# Machine-learning estimates for known or invented materials (not first-principles results)

| Compound | Symmetry | Functional | Result |
|---|---|---|---|
| GaCoIr | Pnma | ML-r²SCAN, quasi-harmonic to first order | mean linear thermal expansion at 300 K by r2SCAN 10.6 10⁻⁶/K |
| InSiO3 | P-31m | ML-r²SCAN, quasi-harmonic to first order | mean linear thermal expansion at 300 K by r2SCAN 3.5 10⁻⁶/K |
| TaMoCo6 | P-6m2 | ML-r²SCAN, quasi-harmonic to first order | mean linear thermal expansion at 300 K by r2SCAN 9.2 10⁻⁶/K |
| Nb5AlSn2 | R3m | ML-DFT-r2SCAN | mean linear thermal expansion at 300 K 7.4 ppm/K |
| BaGeSe2 | R-3m | ML-r²SCAN+rVV10, quasi-harmonic to first order | mean linear thermal expansion at 300 K by r2SCAN 24.4 10⁻⁶/K |
| NiPdO2 | P42/mmc | ML-r²SCAN, quasi-harmonic to first order | mean linear thermal expansion at 300 K by r2SCAN 3.5 10⁻⁶/K |
| Mn4GaPd4C5 | P1 | ML-r²SCAN, quasi-harmonic to first order | mean linear thermal expansion at 300 K by r2SCAN 11.1 10⁻⁶/K |
| TbB12 | Fm-3m | ML-r²SCAN, quasi-harmonic to first order | mean linear thermal expansion at 300 K by r2SCAN 4.1 10⁻⁶/K |
| BaSr2Sb2 | P-3m1 | ML-r²SCAN+rVV10, quasi-harmonic to first order | mean linear thermal expansion at 300 K by r2SCAN 12.2 10⁻⁶/K |
| InFeSb | F-43m | ML-DFT-r2SCAN | mean linear thermal expansion at 300 K 14.5 ppm/K |
| Bi5Te7 | P-1 | ML-r²SCAN+rVV10, quasi-harmonic to first order | mean linear thermal expansion at 300 K by r2SCAN 16.9 10⁻⁶/K |
| BaYO(BO3) | Pnma | ML-r²SCAN, quasi-harmonic to first order | mean linear thermal expansion at 300 K by r2SCAN 11.2 10⁻⁶/K |